BeMgSiO₄ in Pnma, temperature: 300 by ML-r²SCAN → isotopically pure average lattice thermal conductivity at 300 K (r2SCAN, BTE) 23 W/mK
potassium nickel arsenide (K₂NiAs₂) in Cmcm, at T = 300 K by ML-r²SCAN+rVV10 → isotopically pure κ_ph 1.2 W/mK